Properties predicted by machine learning for materials that may not exist (not calculations).

Q: What does ML-r2SCAN+rVV10 with HSE06 band edges give for the S self-interstitial in TiBa₃S₅ [I4/mcm, No. 140] (at the defect's most favorable μ limit) (remark: further charges may be stable)?
A: The formation energy ΔEf with the Fermi level at the center of the bandgap is 0.7 eV.

Task: estimate the ML-r2SCAN+rVV10 result for Ca₃SnO (100) [Pm3̄m] covered by hafnium triselenide (001) [P2₁/m] (remark: this method failed a lab check).
Answer: work of separation W_sep 1.2 J m-2

Task: estimate the ML-r2SCAN meta-GGA result for Cu₁₃ZnMg₃Ge₂ [R3m, No. 160].
Answer: K0 121 GPa

Task: estimate the ML-r2SCAN meta-GGA result for RhAgNa₂F₈ [Cmmm, No. 65].
Answer: electron effective mass m* 18 m0

Q: What does an ML model of the study of adsorption in HSE06+D4 (starting from r2SCAN's structures) give for the (001) surface plane of Y₂Mn₂La [I4/mmm, No. 139]?
A: The HSE06+D4 adsorption energy of hydrogen is -0.9 eV.

Q: What does ML-r2SCAN meta-GGA give for TiNa₂OSe₂ [P2₁/c, No. 14]?
A: The high-frequency dielectric constant is 4.3.

Task: estimate the ML-HSE06 hybrid DFT result for substitutional As on the Si site in SiO₂ (silica) [P3₂21, No. 154] (remark: further charges may be stable).
Answer: ε(0/-1) − Ev 4.5 eV

Q: What does ML-r2SCAN+rVV10 give for nickel monoaluminide (110)/ML bismuth selenide?
A: The work of separation without relaxation is 1.6 J m-2.

Task: estimate the ML-r2SCAN with HSE06 band edges result for Mo3S4 on ZnO(0001) (remark: this method failed a lab check).
Answer: electron Schottky barrier -0.5 eV

Q: What does ML-r2SCAN+rVV10 give for gold (111)/ML WSSe (Se side down)?
A: The work of separation without relaxation is 0.6 J m-2.

Q: What does ML-r2SCAN with HSE06 band edges give for As on Se's site in PtGeSe [Pca21] (in the growth that favours it most) (remark: further charges may be stable)?
A: The formation energy ΔEf with the Fermi level at the center of the bandgap is 0.5 eV.

Task: estimate the ML model of a dielectric-dependent hybrid + SOC result for a SrSn₀.₂₅Zr₀.₇₅O₃/KNb₀.₂₅Ta₀.₇₅O₃ heterostructure, pseudomorphic on LSAT(001) (remark: this method failed a lab check).
Answer: valence-band edge of SrZr₀.₇₅Sn₀.₂₅O₃ above that of KTa₀.₇₅Nb₀.₂₅O₃ -0.2 eV

Task: estimate the ML-r2SCAN meta-GGA result for Ga₃ZnPd₄Sr₂ [P4̄m2, No. 115].
Answer: ΔHf -0.7 eV/atom

Task: estimate the ML-r2SCAN meta-GGA result for the (101) surface plane of ordered MgTe₀.₅S₀.₅ [P4̄m2, No. 115].
Answer: E_surf 0.5 J m-2

Task: estimate the ML model of a dielectric-dependent hybrid + SOC result for a KNb₀.₇₅Ta₀.₂₅O₃/BiAlO₃ heterostructure, pseudomorphic on BaTiO₃(001) (remark: this method failed a lab check).
Answer: conduction-band edge of BiAlO₃ above that of KTa₀.₂₅Nb₀.₇₅O₃ 0.2 eV

Q: What does ML-r2SCAN+rVV10 give for NiCu₂(CN)₈·8H₂O [P1̄, No. 2]?
A: The shear elastic modulus is 9 GPa.